Estimates for ideal, clean interfaces

MgSe (100)/BaO2 (001) junction / surrogate r2SCAN+rVV10 / work of separation 0.87 J m⁻²
P4/mmm PdHg(110) on Fm-3m PbS(111) / surrogate r2SCAN+rVV10 (remark: this method failed a lab check: work of separation) / work of separation 0.78 J m⁻²
Ac (111)/CrGeTe3 (0001) junction / surrogate r2SCAN+rVV10 (remark: this method failed a lab check: work of separation) / work of separation 1.47 J m⁻²
P63/mmc Cd(0001) on Pm-3m LaMg(111) / surrogate r2SCAN+rVV10 / work of separation 1.78 J m⁻²
P6/mmm LaGa2(0001) on I41/amd Sn(100) / surrogate r2SCAN+rVV10 / work of separation 2.1 J m⁻²
Ag3Sn (021)/TaNi3 (010) junction / surrogate r2SCAN+rVV10 / work of separation 3.19 J m⁻²
Ca (100)/PrPt2 (110) junction / surrogate r2SCAN+rVV10 / work of separation 2.58 J m⁻²
NbC (100)/KBr (100) junction / surrogate r2SCAN+rVV10 (remark: this method failed a lab check: work of separation) / work of separation 0.43 J m⁻²
CuPd(110) on PtSi(111) (MnP structure) / surrogate r2SCAN+rVV10 (remark: this method has passed no lab check, and failed one on pairs that react) / work of separation 3.18 J m⁻²
RbDyO2 (10-14)/AgGaTe2 (101) junction / surrogate r2SCAN+rVV10 / work of separation 0.46 J m⁻²
Pm-3m NbIr3(111) on P63/mmc Ta2GaC(0001) / surrogate r2SCAN+rVV10 / work of separation 5.94 J m⁻²
Ba(110) on Ga2O3(010) (β-gallia structure) / surrogate r2SCAN+rVV10 (remark: this method failed a lab check: a work of adhesion's change between two substrates) / work of separation 2.81 J m⁻²
AgGaTe2 (101)/KHgF3 (110) junction / surrogate r2SCAN+rVV10 / work of separation 1.09 J m⁻²
Cu (111)/SrMg (110) junction / surrogate r2SCAN+rVV10 / work of separation 2.13 J m⁻²
LaGa2 (10-12)/BaAg2 (112) junction / surrogate r2SCAN+rVV10 / work of separation 1.47 J m⁻²
Na (110)/KF (100) junction / surrogate r2SCAN+rVV10 (remark: this method failed a lab check: work of separation) / work of separation 0.17 J m⁻²